# Properties predicted by machine learning for known or invented materials (not calculations)

We ran ML-r2SCAN+D3 on a-As₆Se₄₇Si₂₄Te₂₃ (remark: a learned potential made the glass) and found that its predicted gap without tail states is 1.7 eV. We ran ML-r2SCAN on the (100) surface of LaGaZrO5 in C2/c (from the bulk band edges) and found that its ionization potential is 6.4 eV.